The numbers that follow are not calculations or measurements: all are machine-learned estimates of what the specified method would give. Some random noise has been added.

In the case of a substitutional In atom at the Pd/SiGe(110) interface (remark: an idealized interface), the segregation energy from estimated r2SCAN is -1.2 eV.
For a system consisting of a single Fe interstitial in the interfacial region of TiAl/SiGe(001) (remark: an idealized interface), the estimated r2SCAN bulk-to-interface segregation energy is about -2.6 eV.
The estimated r2SCAN number for the bulk-to-interface segregation energy of one Cr atom in an interstitial position at the interface between BaGe (relaxed from COD 2311050) and Si(001) (remark: an idealized interface) is -1.60 eV.
The table lists the estimated r2SCAN energy of segregation (dopant at the optimal interface site minus dopant in the semiconductor) for the vanadium interstitial at the interface between ZrCu5 and Si(111) (remark: an idealized interface) as -1.7 eV.
The estimated r2SCAN result for the dopant segregation energy (best interface site relative to the semiconductor interior, negative if the interface is preferred) of substitutional Ga on the Si site placed at the Al-on-SiGe(110) interface (remark: an idealized interface) is -0.5 eV.
Entry for Mg substituting for Si at the interface of ScAg (relaxed from COD 1509537) on Si(110) (remark: an idealized interface): estimated r2SCAN interface segregation energy = -2.47 eV.
For the segregation energy (best interface site versus semiconductor bulk, negative values favour pile-up) for Te on a host lattice site at the interface that Si(111) forms with Ta3Sn (remark: an idealized interface), the estimated r2SCAN value is about -1.6 eV.
With estimated r2SCAN, the segregation energy per dopant atom for the Mn interstitial at the interface that SiGe(001) forms with Cr3Ge (remark: an idealized interface) is -3.3 eV.
What does estimated r2SCAN give for the interfacial segregation energy of the Li interstitial at the buried interface of In (body-centred tetragonal)-covered SiGe(001) (remark: an idealized interface)? -0.6 eV.
Using estimated r2SCAN, we find that the interface segregation energy (referenced to the dopant inside the semiconductor, negative if the best interface site attracts it) for the Sc interstitial where Cu meets Si(110) (remark: an idealized interface) is about -1.66 eV.
Going by estimated r2SCAN, the dopant segregation energy (best interface site relative to the semiconductor interior, negative if the interface is preferred) for substitutional Zn at the interface between HfNi2Si2 and Si(001) (remark: an idealized interface) should be -1.7 eV.
